Rough figures, taken from calculations and perturbed at random.

The n-SBH for a film of rhombohedral Bi (01-12) on orthorhombic SnWO<sub>4</sub> (110) (remark: this method failed a lab check: a barrier's change between two metals on one substrate), according to approximate r2SCAN+rVV10 with HSE06 band edges, is 0.33 eV.
The approximate r2SCAN functional places the charge-state transition level (0/-1) referenced to the VBM for Al on Si's site next to Ge on Si's site in beta-Si3N4 (P63/m) at about 0.07 eV.
Our approximate r2SCAN estimate of the lowest total energy found for defects 3.73 Å apart minus that of the nearest pair in the +1 charge state for a complex of a substitutional Be impurity at the Ga site and a substitutional F impurity at the N site in wurtzite gallium nitride (P6<sub>3</sub>mc) is about 0.92 eV.
The value we adopt for the approximate HSE06 three-dimensional migration energy of As<sub>i</sub> diffusion in zincblende zinc sulfide (F-43m, singly positive) is 1.15 eV.
Modelling cubic GeTe (111) on wurtzite-stannite Cu<sub>2</sub>MgSiS<sub>4</sub> (010) with approximate r2SCAN+rVV10 with HSE06 band edges, one finds that the valence-band edge of GeTe above that of Cu<sub>2</sub>MgSiS<sub>4</sub> is about 1.63 eV.
The short answer is that the approximate r2SCAN highest transition-state energy among solute hops for F migration by the vacancy mechanism in Al2O3 (C2/m, θ-phase, on O's site, paired with a vacancy of O, charge +3) (remark: The guest and the vacancy have formal charges of one sign, so they may repel, and be kept together only by the definition) is 2.90 eV.
Entry for O on As's site next to O on As's site in zinc-blende GaAs (F-43m) (remark: the host may rearrange around O_As–O_As(0)): approximate HSE06 complex binding energy (neutral defects, energy cost of separating the pair) = about 1.68 eV.
Turning to Ga<sub>i</sub> diffusion in α-quartz silica (P3<sub>2</sub>21, triply positive), the approximate HSE06 migration barrier along [0 0 1] amounts to about 0.39 eV.
If you need the conduction-band edge of HfSeS above that of Mo<sub>0.25</sub>W<sub>0.75</sub>Se<sub>2</sub> for HfSeS/Mo<sub>0.25</sub>W<sub>0.75</sub>Se<sub>2</sub> bilayer, approximate r2SCAN+rVV10 with HSE06 band edges gives -1.15 eV.
